Rough figures, taken from calculations and perturbed at random.

Applied to TaN/Ge(111) (remark: this method failed its lab check), approximate r²SCAN with HSE06 band edges gives the barrier height Φ_Bn as 0.66 eV.
With exchange and correlation described by approximate r2SCAN, the dopant segregation energy (interface minus Si bulk) for Br as an interstitial at the interface of Si0.75Ge0.25 on Si(001) (1.69×10¹⁴ per cm²) (remark: the alloy is an ordered stand-in) is -0.3 eV.
The (+/2-) thermodynamic transition level above the valence band edge that approximate PBE0 assigns to Si on Ga's site next to a vacancy of Ga in beta-Ga2O3 (C2/m) (remark: the host may rearrange around Si_Ga–v_Ga(+1); Si_Ga–v_Ga can rearrange into a lower defect) is 2.23 eV.
Here the E(interstitial at interface) − E(main interface site) for interstitial Li at the Ge/Si(110) interface (impurity sheet density 1.59×10¹⁴ cm⁻²) is given by approximate r2SCAN as 0.01 eV.
The approximate r2SCAN prediction for the (0/2-) thermodynamic transition level above the valence band edge of N on O's site next to interstitial Li in monoclinic HfO2 (P21/c) (remark: some electrons of N_O–Li_i(-2) may be the host's own) is 5.13 eV.
Based on approximate HSE06, the interface segregation energy with respect to a bulk-like site in In0.5Ga0.5As for the Te-on-As substitutional defect at the interface of In0.5Al0.5As on (001)-oriented In0.5Ga0.5As (impurity sheet density 1.44×10¹⁴ cm⁻²) is estimated at about 0.1 eV.
Approximate r2SCAN upper-bound estimate of the three-dimensional migration energy barrier for diffusion of interstitial vanadium in rutile SnO2 (+3 charge state, unpaired electrons: 2): 1.8 eV.
With exchange and correlation described by approximate HSE06, the association energy (positive if bound) for neutral pair from neutral constituents for interstitial F next to interstitial H in InGaZnO4 (P2/m, an ordered alloy) (remark: F_i can rearrange into a lower defect) is about 2.51 eV.
Our approximate HSE06 estimate of the metastable (+/0) thermodynamic transition level above the valence band edge for a C–Sr defect pair (C_{O}–Sr_{Hf}) in ordered Hf0.5Zr0.5O2 (Pc, No. 7, compositionally ordered alloy) is about 2.9 eV.
In the approximate r²SCAN (VASP, relaxed, cells: 4, k points: 1) description of C-doped a-Ti0.50(Si,Ge)0.50/Si0.5Ge0.5 contact sample 17 (dopant on Si site 1, plane 2, coordination: 2 Ge + 2 Si), the electron Schottky barrier shift Δφ_Bn is about 0.09 eV.
Q: What is the approximate r²SCAN+rVV10 with HSE06 band edges valence band lineup (Ga2Se3 measured from GaN) for the Ga2Se3(010)/cubic GaN(110) heterojunction? A: about 0.78 eV.
